We used a machine-learned model to estimate what the named method would give for every value below; these are not calculations or measurements. Some random noise has been added.

Checked the ML-estimated r2SCAN interfacial work of separation (both surfaces relaxed, impurity retained by the one that binds it more strongly) for a layer of Ag(111) on a substrate of OsO2(101) (rutile structure) with 7.2e14 N atoms per square centimetre sandwiched between them (remark: not checked against measurements) and got about 0.5 J/m2.
Next is the 1NN complex of an extra Sc atom between lattice sites with F on the O sublattice in ZrO2, where ML-estimated HSE06 puts the neutral-state binding energy at -0.2 eV.
In ML-estimated r2SCAN, the energy of segregation (dopant at the optimal interface site minus dopant in the semiconductor) associated with In on the Si sublattice at the Si(110) face beneath a layer of SrSi (remark: an idealized interface) is -1.76 eV.
Estimated work of adhesion (energy per area to part the interface into relaxed surfaces, leaving the impurity where the energy is lower) for the In(101)-on-Sr-ended cubic perovskite-type SrMoO3(001) interface carrying an amount of O equivalent to 0.62 ML (remark: not checked against measurements) (ML-estimated r2SCAN): 1.2 J/m².
Evaluating the binding energy (separated minus paired, all defects neutral) for monolayer WS2 containing one C atom in place of a host W atom and an added Al atom on top of the layer as nearest neighbours with ML-estimated HSE06 gives about 4.6 eV.
The ML-estimated r2SCAN+rVV10 prediction for the relaxed interfacial work of separation of the Mg(0001)/W-ended WC(0001) (tungsten carbide structure) interface with 0.43 ML of S (remark: this method has passed no lab check, and failed one on pairs that react) is 1.4 J/m².
For an extra vanadium atom between lattice sites added to a complex of one vacancy and four N on adjoining lattice sites in germanium, ML-estimated HSE06 gives the trapping energy (energy released when the neutral cluster binds one more neutral interstitial) as 2.40 eV.
